# Machine-learning estimates for known or invented materials

ML-r2SCAN+rVV10 predicts that Pt$_{3}$Ge(101) covered by BaGeO$_{3}$(001) (remark: this method failed a lab check) has an ideal work of separation (W$_{sep}$) of 1.14 J/m^2.
ML-r2SCAN+rVV10 predicts that KZnF$_{3}$(100) covered by InGaSb$_{2}$(100) [zincblende (110)] (remark: this method failed a lab check) has an ideal work of separation (W$_{sep}$) of 0.48 J/m^2.
ML-r2SCAN+rVV10 predicts that SnO(001) covered by ScAs(100) (remark: this method failed a lab check) has an ideal work of separation (W$_{sep}$) of 0.47 J/m^2.
ML-r2SCAN+rVV10 gives Im-3m Cr(100) on R-3m Sb2Te2Se(0001) (remark: this method failed a lab check) an ideal work of separation (W$_{sep}$) of 1.42 J/m^2.
ML-r2SCAN+rVV10 gives Ge(110) covered by SnO(001) (remark: this method failed a lab check) an ideal work of separation (W$_{sep}$) of 0.72 J/m^2.
ML-r2SCAN+rVV10 gives Cu$_{3}$Sn(001) covered by LaYO$_{3}$(110) (remark: this method failed a lab check) an ideal work of separation (W$_{sep}$) of 1.19 J/m^2.
ML-r2SCAN+rVV10 gives Cu$_{2}$HgSiS$_{4}$(110) covered by rhombohedral GeTe(11$\bar{2}$0) (remark: this method failed a lab check) an ideal work of separation (W$_{sep}$) of 0.42 J/m^2.
ML-r2SCAN+rVV10 predicts that cubic TaN(100) covered by K$_{2}$O(111), lattice match 2 (remark: this method failed a lab check) has an ideal work of separation (W$_{sep}$) of 0.33 J/m^2.
ML-r2SCAN+rVV10 predicts that ScB$_{12}$(111) covered by SnF$_{4}$(001) (remark: this method failed a lab check) has an ideal work of separation (W$_{sep}$) of 1.41 J/m^2.
ML-r2SCAN+rVV10 predicts that Bi$_{2}$TeO$_{6}$(110) covered by hexagonal MoS$_{2}$(0001) (remark: this method failed a lab check) has an ideal work of separation (W$_{sep}$) of 0.32 J/m^2.
ML-r2SCAN+rVV10 gives P-1 In4Sn3O12(100) on Fd-3m La2Hf2O7(110) (remark: this method failed a lab check) an ideal work of separation (W$_{sep}$) of 1.48 J/m^2.
ML-r2SCAN+rVV10 predicts that Li$_{2}$O(111) covered by V$_{8}$N(210) (remark: this method failed a lab check) has an ideal work of separation (W$_{sep}$) of 1.30 J/m^2.